All values below are estimates from a machine-learned model of what the named method would give, not calculations or measurements. Some random noise has been added.

For the binding energy (positive if they attract) (between neutral defects) of a vacancy–nitrogen defect pair (V(Hf)–Nᵢ) in monoclinic HfO₂ (No. 14), ML-HSE yields about 5.2 eV.
As for the LaGe/Si(111) heterointerface hosting the W_i defect (remark: an idealized interface), the segregation energy (negative when the best interface site is more stable than a site inside the semiconductor) with ML-r²SCAN comes out at -1.3 eV.
In the ML-HSE description of the Ru–F complex (Ru$_{\mathrm{Si}}$–F$_{\mathrm{i}}$) in diamond cubic silicon (Fd-3m), the E$_{b}$ (positive means attraction) for neutral defects is 0.7 eV.
ML-HSE puts the Eb (energy cost of separating the pair) for neutral pair from neutral constituents for the Ru_i–O_S center in 2H-molybdenum disulfide (No. 194) at about 0.14 eV.
Note that the ML-HSE sequential binding energy (energy with which the preformed neutral cluster holds one further neutral interstitial) for an interstitial O atom attached to the vacancy-dopant cluster Bi4V in germanium is 0.74 eV.
The short answer is that the ML-r²SCAN impurity-modified work of separation for the Bi(0001)/W-terminated WC(0001) (tungsten carbide structure) junction incorporating N impurities at 5.1e14 cm⁻² (remark: not checked against measurements) is about 0.6 J/m2.
Within ML-r2SCAN+rVV10, the relaxed separation energy per unit area for Ni(111) deposited over 1/2 ML of H on Ta-terminated TaN(0001) (ε-TaN structure) (remark: this method has passed no lab check, and failed one on pairs that react) comes to 3.2 J/m2.
Within ML-r²SCAN, the interface segregation energy for an extra F atom between lattice sites at an interface site in the a-Y0.8Sr0.2O1.4/Si(001) stack (remark: an idealized interface; a learned potential made the glass) comes to -2.0 eV.
System: Re on Si's site next to interstitial H in zinc-blende SiGe (F-43m, an ordered alloy); functional: ML-HSE; binding energy Eb (positive = bound) for neutral defects: about 2.1 eV.
Note on Tl(0001) on KBr(001) (rock salt structure) with 3.1 S atoms per square nanometre between them (remark: not checked against measurements): relaxed separation work with ML-r²SCAN is 0.29 J/m2.
ML-r²SCAN segregation energy (minimum dopant energy over interface sites minus its energy within the semiconductor) for the NbPt2/Si(111) heterointerface hosting Sb occupying one Si site (remark: an idealized interface): -1.1 eV.
Applied to the Au(001)/Ni2B(112) (CuAl2 structure) interface with 1.4e15 atoms/cm² of Zr (remark: this method has passed no lab check, and failed one on pairs that react), ML-r2SCAN+rVV10 gives the interfacial work of separation as 4.8 J/m2.
Estimated energy of segregation (dopant at the optimal interface site minus dopant in the semiconductor) for an extra Sc atom between lattice sites at the Si3Ge(001) face beneath a layer of a-HfO2 (remark: an idealized interface; a learned potential made the glass) (ML-r²SCAN): -4.1 eV.
Note on a Na-for-Ga substitution paired with a S-for-As substitution in zinc-blende GaAs: complex binding energy for neutral pair from neutral constituents (positive = bound) with ML-HSE is 2.57 eV.
